Rough figures, taken from calculations and perturbed at random

formula & symmetry & case & functional & remark & result \\
\hline
monoclinic ZrO2 & P21/c & Cl_O-F_i complex & approximate HSE06 & the host may rearrange around Cl_O(+3); F_i(+1) can rearrange into a lower defect; F_i can rearrange into a lower defect & Fermi-level-dependent binding energy at the host's own trapped hole's level 0.84 eV \\
4H-SiC & - & Si at a site normally held by C immediately neighbouring one F atom in place of a host C atom & approximate HSE06 & - & +3/+1 level below the conduction band minimum 2.91 eV \\
HfO2 & Pca21 & mobile interstitial He in charge state 0, polar orthorhombic & approximate r2SCAN & - & diffusion barrier (along [0 0 1]) 1.63 eV \\
α-quartz SiO2 & - & Sn substituting for Si adjacent to Ga substituting for Si & approximate HSE06 & - & E_B (neutral) 0.08 eV \\